Approximate values from a learned model:

At the ML-r2SCAN meta-GGA level, Pt5GaAs [No. 123] shows a lowest Drude plasma frequency of 2.60 eV.